Machine-learning estimates for materials that may not exist.

## YScTi2Si4 (Imma)
ML-r²SCAN results
sunlight absorbed by an opaque piece: 47.8 %

## Hg2TiO4 (Fddd)
ML-r2SCAN+rVV10 results
mean phonon frequency: 304 cm-1